Estimates for ideal, clean interfaces

B2 YAg(100)/tetragonal Cu2CdSnS4(001)
functional: ML-predicted r2SCAN+rVV10
remark: this method failed a lab check: work of separation
ideal work of separation: 3.2 J m-2

cubic Ir3Ge7(100)/α-MoB(001)
functional: ML-predicted r2SCAN+rVV10
ideal work of separation: 2.5 J m-2

Pnma Cr3C2(100) on Im-3m Fe(110)
functional: ML-predicted r2SCAN+rVV10
ideal work of separation: 5 J m-2

WC-type MoP(10-10)/antifluorite Be2C(111)
functional: ML-predicted r2SCAN+rVV10
remark: this method failed a lab check: work of separation
ideal work of separation: 1 J m-2

B2 HoRh(110)/tetragonal AlGaAs2(112) [zincblende (110)]
functional: ML-predicted r2SCAN+rVV10
remark: this method failed a lab check: work of separation
ideal work of separation: 2.1 J m-2

P42/mnm MnF2(100) on P3121 GaPO4(0001)
functional: ML-predicted r2SCAN+rVV10
ideal work of separation: 0.9 J m-2

fluorite-type NiSi2(110)/half-Heusler YPtSb(110)
functional: ML-predicted r2SCAN+rVV10
remark: this method failed a lab check: work of separation
ideal work of separation: 1.9 J m-2

rhombohedral SbI3(01-12)/hexagonal MgTe(11-20)
functional: ML-predicted r2SCAN+rVV10
ideal work of separation: 0.4 J m-2

fcc Rh(111)/orthorhombic LaRh(001)
functional: ML-predicted r2SCAN+rVV10
ideal work of separation: 3.4 J m-2

Fm-3m Ca(111) on Pnma NiGe(011)
functional: ML-predicted r2SCAN+rVV10
ideal work of separation: 2.4 J m-2

rhombohedral Ba2BiSbO6(10-11)/cuprite Cu2O(111)
functional: ML-predicted r2SCAN+rVV10
ideal work of separation: 1.1 J m-2

P6/mmm ZrB2(10-11) on Fm-3m K2O(111)
functional: ML-predicted r2SCAN+rVV10
remark: this method failed a lab check: work of separation
ideal work of separation: 0.6 J m-2

hexagonal Ti2AlC(0001)/hexagonal Sc5Ge3(0001)
functional: ML-predicted r2SCAN+rVV10
ideal work of separation: 3.5 J m-2

trigonal BaMg2Sb2(0001)/monoclinic As2Te3(001)
functional: ML-predicted r2SCAN+rVV10
ideal work of separation: 0.5 J m-2

hexagonal LaCu2(10-11)/zinc-blende BeTe(111)B
functional: ML-predicted r2SCAN+rVV10
remark: this method failed a lab check: work of separation
ideal work of separation: 1.5 J m-2

hexagonal Co(0001)/rhombohedral Bi2Te2Se(0001)
functional: ML-predicted r2SCAN+rVV10
remark: this method failed a lab check: work of separation
ideal work of separation: 1.1 J m-2